the AlSb$_{0.25}$As$_{0.75}$/Ga$_{0.25}$In$_{0.75}$As heterojunction grown on InAs(001) was studied in ML-HSE06+SOC (remark: this method failed a lab check), where its valence-band edge of AlAs$_{0.75}$Sb$_{0.25}$ above that of In$_{0.75}$Ga$_{0.25}$As equals -0.09 eV.

Within ML-HSE06+SOC, the ZnS$_{0.1875}$Se$_{0.3125}$Te$_{0.5}$/CdSe$_{0.9375}$S$_{0.0625}$ heterojunction grown on InAs$_{0.3125}$P$_{0.6875}$(110) (remark: this method failed a lab check) is found to have a valence-band edge of ZnS$_{0.1875}$Se$_{0.3125}$Te$_{0.5}$ above that of CdS$_{0.0625}$Se$_{0.9375}$ of 0.41 eV.

the In$_{0.125}$Al$_{0.5625}$Ga$_{0.3125}$As/Ga$_{0.875}$In$_{0.125}$P heterojunction grown on Ge(110) was studied in ML-HSE06+SOC (remark: this method failed a lab check), where its valence-band edge of In$_{0.125}$Al$_{0.5625}$Ga$_{0.3125}$As above that of In$_{0.125}$Ga$_{0.875}$P equals 0.13 eV.

the Al$_{0.0625}$In$_{0.9375}$As/In$_{0.5}$Al$_{0.1875}$Ga$_{0.3125}$As heterojunction grown on InP(001) was studied in ML-HSE06+SOC (remark: this method failed a lab check), where its valence-band edge of In$_{0.9375}$Al$_{0.0625}$As above that of In$_{0.5}$Al$_{0.1875}$Ga$_{0.3125}$As equals 0.19 eV.

Within ML-HSE06+SOC, the In$_{0.125}$Ga$_{0.875}$As$_{0.1875}$Sb$_{0.8125}$/In$_{0.9375}$Ga$_{0.0625}$As$_{0.875}$Sb$_{0.125}$ heterojunction grown on InP(001) (remark: this method failed a lab check) is found to have a valence-band edge of In$_{0.125}$Ga$_{0.875}$As$_{0.1875}$Sb$_{0.8125}$ above that of In$_{0.9375}$Ga$_{0.0625}$As$_{0.875}$Sb$_{0.125}$ of 0.43 eV.

ZnS0.6875Te0.3125/In0.3125Ga0.6875P on GaAs(001) was studied in ML-HSE06+SOC (remark: this method failed a lab check), where its valence-band edge of ZnS$_{0.6875}$Te$_{0.3125}$ above that of In$_{0.3125}$Ga$_{0.6875}$P equals -0.10 eV.

Within ML-HSE06+SOC, the Cd$_{0.8125}$Zn$_{0.1875}$Se/GaSb$_{0.5}$As$_{0.5}$ heterojunction grown on InP(001) (remark: this method failed a lab check) is found to have a valence-band edge of Zn$_{0.1875}$Cd$_{0.8125}$Se above that of GaAs$_{0.5}$Sb$_{0.5}$ of -1.16 eV.

Within ML-HSE06+SOC, the Ga$_{0.5}$In$_{0.5}$As/Ga$_{0.5625}$In$_{0.4375}$As heterojunction grown on InAs$_{0.9375}$Sb$_{0.0625}$(001) (remark: this method failed a lab check) is found to have a valence-band edge of In$_{0.5}$Ga$_{0.5}$As above that of In$_{0.4375}$Ga$_{0.5625}$As of -0.03 eV.

Within ML-HSE06+SOC, the Ga$_{0.875}$In$_{0.125}$N/Ga$_{0.75}$Al$_{0.25}$N heterojunction grown on Al$_{0.1875}$Ga$_{0.8125}$N(0001) (remark: this method failed a lab check) is found to have a valence-band edge of In$_{0.125}$Ga$_{0.875}$N above that of Al$_{0.25}$Ga$_{0.75}$N of 0.38 eV.

Within ML-HSE06+SOC, the zinc selenide/Al$_{0.6875}$Ga$_{0.3125}$As$_{0.6875}$Sb$_{0.3125}$ heterojunction grown on Zn$_{0.75}$Cd$_{0.25}$Se(001) (remark: this method failed a lab check) is found to have a valence-band edge of ZnSe above that of Al$_{0.6875}$Ga$_{0.3125}$As$_{0.6875}$Sb$_{0.3125}$ of -1.02 eV.

Within ML-HSE06+SOC, In0.5Ga0.5As0.9375P0.0625/In0.3125Ga0.6875P on InP(001) (remark: this method failed a lab check) is found to have a valence-band edge of In$_{0.5}$Ga$_{0.5}$As$_{0.9375}$P$_{0.0625}$ above that of In$_{0.3125}$Ga$_{0.6875}$P of 0.14 eV.

Within ML-HSE06+SOC, the InSb$_{0.125}$As$_{0.875}$/In$_{0.5625}$Al$_{0.4375}$P$_{0.625}$Sb$_{0.375}$ heterojunction grown on GaAs$_{0.4375}$Sb$_{0.5625}$(001) (remark: this method failed a lab check) is found to have a valence-band edge of InAs$_{0.875}$Sb$_{0.125}$ above that of In$_{0.5625}$Al$_{0.4375}$P$_{0.625}$Sb$_{0.375}$ of 0.25 eV.

the In$_{0.5}$Al$_{0.125}$Ga$_{0.375}$P/Ga$_{0.9375}$In$_{0.0625}$P heterojunction grown on GaAs(001) was studied in ML-HSE06+SOC (remark: this method failed a lab check), where its valence-band edge of In$_{0.5}$Al$_{0.125}$Ga$_{0.375}$P above that of In$_{0.0625}$Ga$_{0.9375}$P equals -0.24 eV.

Within ML-HSE06+SOC, the Zn$_{0.9375}$Cd$_{0.0625}$O/Ga$_{0.8125}$Al$_{0.1875}$N heterojunction grown on AlN(0001) (remark: this method failed a lab check) is found to have a valence-band edge of Cd$_{0.0625}$Zn$_{0.9375}$O above that of Al$_{0.1875}$Ga$_{0.8125}$N of 0.33 eV.

InAs0.875Sb0.125/GaAs0.1875Sb0.8125 on InAs0.6875P0.3125(001) was studied in ML-HSE06+SOC (remark: this method failed a lab check), where its valence-band edge of InAs$_{0.875}$Sb$_{0.125}$ above that of GaAs$_{0.1875}$Sb$_{0.8125}$ equals -0.32 eV.

Al0.125Ga0.875As/In0.375Al0.625As0.9375P0.0625 on In0.875Al0.125P(110) was studied in ML-HSE06+SOC (remark: this method failed a lab check), where its valence-band edge of Al$_{0.125}$Ga$_{0.875}$As above that of In$_{0.375}$Al$_{0.625}$As$_{0.9375}$P$_{0.0625}$ equals 0.36 eV.

Within ML-HSE06+SOC, the In$_{0.4375}$Al$_{0.375}$Ga$_{0.1875}$As/InP$_{0.375}$As$_{0.625}$ heterojunction grown on In$_{0.75}$Al$_{0.25}$As$_{0.1875}$P$_{0.8125}$(001) (remark: this method failed a lab check) is found to have a valence-band edge of In$_{0.4375}$Al$_{0.375}$Ga$_{0.1875}$As above that of InAs$_{0.625}$P$_{0.375}$ of -0.18 eV.

Within ML-HSE06+SOC, the AlSb$_{0.6875}$As$_{0.3125}$/Ga$_{0.875}$In$_{0.125}$As heterojunction grown on InP(001) (remark: this method failed a lab check) is found to have a valence-band edge of AlAs$_{0.3125}$Sb$_{0.6875}$ above that of In$_{0.125}$Ga$_{0.875}$As of 0.04 eV.

the Al$_{0.0625}$Ga$_{0.9375}$As$_{0.5625}$Sb$_{0.4375}$/Ge$_{0.15625}$Si$_{0.84375}$ heterojunction grown on AlAs$_{0.125}$P$_{0.875}$(110) was studied in ML-HSE06+SOC (remark: this method failed a lab check), where its valence-band edge of Al$_{0.0625}$Ga$_{0.9375}$As$_{0.5625}$Sb$_{0.4375}$ above that of Si$_{0.84375}$Ge$_{0.15625}$ equals 0.85 eV.

the In$_{0.625}$Ga$_{0.375}$As$_{0.75}$Sb$_{0.25}$/indium arsenide heterojunction grown on In$_{0.3125}$Ga$_{0.6875}$Sb(001) was studied in ML-HSE06+SOC (remark: this method failed a lab check), where its valence-band edge of In$_{0.625}$Ga$_{0.375}$As$_{0.75}$Sb$_{0.25}$ above that of InAs equals 0.25 eV.

the Al$_{0.5625}$In$_{0.4375}$As/aluminum antimonide heterojunction grown on InP(110) was studied in ML-HSE06+SOC (remark: this method failed a lab check), where its valence-band edge of In$_{0.4375}$Al$_{0.5625}$As above that of AlSb equals -0.81 eV.

Within ML-HSE06+SOC, the GaSb$_{0.875}$As$_{0.125}$/Al$_{0.5}$Ga$_{0.5}$As$_{0.1875}$Sb$_{0.8125}$ heterojunction grown on InP(001) (remark: this method failed a lab check) is found to have a valence-band edge of GaAs$_{0.125}$Sb$_{0.875}$ above that of Al$_{0.5}$Ga$_{0.5}$As$_{0.1875}$Sb$_{0.8125}$ of 0.28 eV.

the In$_{0.25}$Al$_{0.75}$As$_{0.1875}$P$_{0.8125}$/silicon heterojunction grown on GaAs(110) was studied in ML-HSE06+SOC (remark: this method failed a lab check), where its valence-band edge of In$_{0.25}$Al$_{0.75}$As$_{0.1875}$P$_{0.8125}$ above that of Si equals -0.62 eV.

Within ML-HSE06+SOC, the Hg$_{0.5625}$Mg$_{0.4375}$S$_{0.5625}$Te$_{0.4375}$/Cd$_{0.4375}$Zn$_{0.5625}$Se heterojunction grown on In$_{0.75}$Al$_{0.25}$As(001) (remark: this method failed a lab check) is found to have a valence-band edge of Hg$_{0.5625}$Mg$_{0.4375}$S$_{0.5625}$Te$_{0.4375}$ above that of Zn$_{0.5625}$Cd$_{0.4375}$Se of 0.35 eV.

the indium phosphide/In$_{0.3125}$Al$_{0.6875}$As$_{0.9375}$Sb$_{0.0625}$ heterojunction grown on InP(001) was studied in ML-HSE06+SOC (remark: this method failed a lab check), where its valence-band edge of InP above that of In$_{0.3125}$Al$_{0.6875}$As$_{0.9375}$Sb$_{0.0625}$ equals -0.24 eV.

Within ML-HSE06+SOC, Zn0.375Cd0.625S/MgSe on GaAs(001) (remark: this method failed a lab check) is found to have a valence-band edge of Zn$_{0.375}$Cd$_{0.625}$S above that of MgSe of 0.12 eV.

Within ML-HSE06+SOC, the Hg$_{0.3125}$Zn$_{0.4375}$Mg$_{0.25}$S/In$_{0.125}$Al$_{0.3125}$Ga$_{0.5625}$As heterojunction grown on In$_{0.5625}$Ga$_{0.4375}$P(110) (remark: this method failed a lab check) is found to have a valence-band edge of Hg$_{0.3125}$Zn$_{0.4375}$Mg$_{0.25}$S above that of In$_{0.125}$Al$_{0.3125}$Ga$_{0.5625}$As of -1.24 eV.

Within ML-HSE06+SOC, the aluminum phosphide/Ga$_{0.3125}$Al$_{0.6875}$As heterojunction grown on In$_{0.553}$Ga$_{0.447}$As(110) (remark: this method failed a lab check) is found to have a valence-band edge of AlP above that of Al$_{0.6875}$Ga$_{0.3125}$As of -0.45 eV.

Within ML-HSE06+SOC, the AlP$_{0.6875}$As$_{0.3125}$/AlP$_{0.8125}$As$_{0.1875}$ heterojunction grown on GaAs(110) (remark: this method failed a lab check) is found to have a valence-band edge of AlAs$_{0.3125}$P$_{0.6875}$ above that of AlAs$_{0.1875}$P$_{0.8125}$ of 0.05 eV.

the Ga$_{0.6875}$In$_{0.3125}$As/Zn$_{0.9375}$Mg$_{0.0625}$S$_{0.3125}$Se$_{0.6875}$ heterojunction grown on ZnS(001) was studied in ML-HSE06+SOC (remark: this method failed a lab check), where its valence-band edge of In$_{0.3125}$Ga$_{0.6875}$As above that of Zn$_{0.9375}$Mg$_{0.0625}$S$_{0.3125}$Se$_{0.6875}$ equals 1.35 eV.

Within ML-HSE06+SOC, the Ge$_{0.40625}$Si$_{0.59375}$/Mg$_{0.5}$Zn$_{0.5}$Se heterojunction grown on GaAs(110) (remark: this method failed a lab check) is found to have a valence-band edge of Si$_{0.59375}$Ge$_{0.40625}$ above that of Zn$_{0.5}$Mg$_{0.5}$Se of 1.58 eV.

Within ML-HSE06+SOC, the Ge$_{0.9375}$Si$_{0.0625}$/Si$_{0.28125}$Ge$_{0.59375}$Sn$_{0.125}$ heterojunction grown on InP(001) (remark: this method failed a lab check) is found to have a valence-band edge of Si$_{0.0625}$Ge$_{0.9375}$ above that of Si$_{0.28125}$Ge$_{0.59375}$Sn$_{0.125}$ of 0.13 eV.